Approximate values from a learned model for materials that may not exist (not calculations)

We ran ML-DFT (r2SCAN) on NbO(PaO₄) (space group No. 85) (calculated at 300 K) and found that its median heat-carrier MFP is 13 nm.